# Machine-learning estimates for possibly hypothetical materials (not simulated directly)

monoclinic GdO(OK) (P2₁/m), (001) facet
functional: ML-r2SCAN meta-GGA
IP: 2.40 eV